Calculated results with some random noise added

- α-quartz SiO2 (space group P3221), C on Si's site next to C on Si's site: approximate hybrid DFT (HSE06) binding energy of the complex (positive = bound) for p-type limit, E_F = E_v 0.23 eV
- Si, Te_Si-S_Si complex: approximate hybrid DFT (HSE06) binding energy of the complex (positive = bound) for neutral defects 1.7 eV
- α-Al2O3 (space group R-3c), Ga on Al's site next to Mg on Al's site: approximate hybrid DFT (HSE06) binding energy of the complex (positive = bound) for Ga_Al^{+} + Mg_Al^{+} -> (Ga_Al–Mg_Al)^{2+} 0.08 eV
- 4H-SiC (space group P63mc), Ti_Si-Sc_Si complex: approximate hybrid DFT (HSE06) binding energy of the complex (positive = bound) for neutral defects 0.1 eV